CoAlSeO6 (P312) (temperature: 300) was studied in ML-r2SCAN meta-GGA, where its mean κ_lat at 300 K with no phonon–isotope scattering (r2SCAN phonon BTE) equals 39 W/mK. Mg2SnGeP4 (I-4) was studied in ML-r2SCAN meta-GGA, where its mean κ_lat at 300 K with no phonon–isotope scattering (r2SCAN phonon BTE) equals 19.8 W/mK. Ba2HgS3 (Pnma) was studied in ML-r2SCAN meta-GGA, where its mean κ_lat at 300 K with no phonon–isotope scattering (r2SCAN phonon BTE) equals 1.13 W/mK. Within ML-r2SCAN meta-GGA, LiPS2 (P21/c) (temp. 300 K) is found to have a lattice thermal conductivity κ_pure of isotopically pure material of 2.49 W/mK. ZnSnAsP (Cc) was studied in ML-r2SCAN meta-GGA, where its mean κ_lat at 300 K with no phonon–isotope scattering (r2SCAN phonon BTE) equals 23.3 W/mK. Within ML-r2SCAN meta-GGA, Ca2TiO4 (Fd-3m) (temp. 300 K) is found to have a lattice thermal conductivity κ_pure of isotopically pure material of 12.8 W/mK. Y4TeSe3S2 (R-3m) was studied in ML-r2SCAN+rVV10, where its mean κ_lat at 300 K with no phonon–isotope scattering (r2SCAN phonon BTE) equals 3.9 W/mK. LaAgTiS4 (Imma) (temp. 300 K) was studied in ML-r2SCAN meta-GGA, where its lattice thermal conductivity κ_pure of isotopically pure material equals 0.98 W/mK. Within ML-r2SCAN+rVV10, ordered Hg0.5Zn0.5Te (Pmn21) (temp. 300 K) is found to have a lattice thermal conductivity κ_pure of isotopically pure material of 1.04 W/mK. Within ML-r2SCAN+U, NiCrO(PO4) (C2/c) (temp. 300 K) is found to have a lattice thermal conductivity κ_pure of isotopically pure material of 13.1 W/mK. AlGeAs (P3121) (temp. 300 K) was studied in ML-r2SCAN meta-GGA, where its lattice thermal conductivity κ_pure of isotopically pure material equals 27.7 W/mK. Within ML-r2SCAN+U, MgIn11W12O48 (Amm2) (at 300 K) is found to have a lattice thermal conductivity κ_pure of isotopically pure material of 7.6 W/mK.